Machine-learning estimates for materials that may not exist.

[ML-HSE06+D3] Na3Al2Sb5Te6O6 (C2/m): formation energy from the elements = -1.24 eV/atom